# Neural-network predictions for known or invented materials

We ran ML-r2SCAN+rVV10 with HSE06 band edges on the Ag(111)/Li2CO3(001) interface and found that its n-type Schottky barrier is 3.86 eV.